Estimated by a model fitted to DFT

α-quartz SiO₂ in No. 154, substitutional calcium on the silicon site neighboring substitutional fluorine on the oxygen site (Ca_Si–F_O)
functional: estimated HSE06 hybrid DFT
binding energy (Fermi energy at the conduction band edge, energy released on pairing): -0.41 eV